Rough figures, taken from calculations and perturbed at random

With approximate HSE06, we obtain for a H_i interstitial beside a Si_Ga substitution in wurtzite GaN (P63mc) a position of the +2/0 level above the VBM of 2.5 eV.